Estimated by a model fitted to DFT

surrogate HSE06 hybrid DFT predicts that a vacancy–Mn defect pair (V_O–Mn_i) in hexagonal lanthanum oxide (remark: shallow levels aren't counted) has a (1+/0) level relative to the valence band maximum of 4.11 eV.

ML-HSE06 hybrid DFT predicts that a Ca–vacancy defect pair (Ca_Ga–V_Ga) in zinc-blende gallium phosphide in F-43m, no. 216 (remark: shallow levels aren't counted) has a (1-/2-) level relative to the valence band maximum of 0.96 eV.

ML-estimated HSE06 hybrid DFT predicts that Cd on Sn's site next to Y on Sn's site in rutile SnO2 in P42/mnm (remark: shallow levels aren't counted) has a (0/1-) level relative to the valence band maximum of 1.01 eV.

ML-HSE06 hybrid DFT gives an As–Fe defect pair (As_O–Fe_Ga) in β-gallium oxide in C2/m, no. 12 (remark: shallow levels aren't counted) a (1+/0) level relative to the valence band maximum of 2.3 eV.

estimated HSE06 hybrid DFT gives Cl on Si's site next to F on C's site in 4H-SiC in P63mc (remark: shallow levels aren't counted) a (4+/3+) level relative to the valence band maximum of 0.32 eV.

ML-predicted HSE06 hybrid DFT predicts that a Sc–Zr defect pair (Sc_Al–Zr_Al) in sapphire (alumina) (remark: shallow levels aren't counted) has a (2-/3-) level relative to the valence band maximum of 8.09 eV.

estimated HSE06 hybrid DFT gives a Mg–Si defect pair (Mg_Y–Si_Y) in cubic yttrium oxide in Ia-3, no. 206 (remark: shallow levels aren't counted) a (2+/1+) level relative to the valence band maximum of 0.92 eV.

surrogate HSE06 hybrid DFT gives Mg on Al's site next to interstitial Na in wurtzite AlN in P63mc (remark: shallow levels aren't counted) a (1+/0) level relative to the valence band maximum of 0.2 eV.